ML-r2SCAN meta-GGA gives HoWO4F (#12) an electron effective mass of 1.93 m0.
ML-r2SCAN meta-GGA gives the amorphous SiO2/HfO2 interface modified by an oxide layer of 50 at.% Be and 50 at.% Tm on a cation basis (remark: a learned potential made the glass; this method failed a lab check; the HfO2 is largely crystalline) a gate threshold voltage shift of -0.133 V.
ML-GGA-PBEsol predicts that Sr2W2N5 (#12) has a room-temperature resistivity of 116 μΩ-cm.
ML-r2SCAN meta-GGA gives a neutral vacancy on the oxygen sublattice in PtSi2O6 (#136) (under oxygen-rich conditions) an energy of formation of 3.24 eV.
ML-r2SCAN with HSE06 band edges predicts that the Si(001)–PdAs2 interface, with segregated P (remark: this method failed a lab check) has an n-type Schottky barrier of 0.46 eV.
ML-r2SCAN with hybrid band edges predicts that the a-Ti0.8Al0.2O1.9–Ge interface (remark: a learned potential made the glass; this method failed a lab check) has a band offset CBM(Ti0.8Al0.2O1.9) − CBM(Ge) of 1.25 eV.
ML-r2SCAN+rVV10 gives the (010) facet of SrAg2GeS4 (#23) an ionization energy of 5.49 eV.
ML-r2SCAN+rVV10 gives RbCuSi4Sb6S18 (#3) an electron effective mass of 1.00 m0.
ML-r2SCAN with HSE06 band edges predicts that P on N's site in Ba2MnAlN3 (C2/c) (remark: further charges may be stable) has a (+/0) charge transition level above the VBM of 0.26 eV.
ML-r2SCAN with hybrid band edges gives amorphous Tm0.8B0.2O1.5 on InAs (remark: a learned potential made the glass; this method failed a lab check; 4f levels left out) a band offset CBM(Tm0.8B0.2O1.5) − CBM(InAs) of 3.57 eV.
ML-r2SCAN meta-GGA gives Sc2SnBi (#63) a room-temperature resistivity of 45.7 μΩ-cm.
ML-r2SCAN+rVV10 gives amorphous As oxynitride with 72% N (remark: a learned potential made the glass) a Young's modulus E of 63 GPa.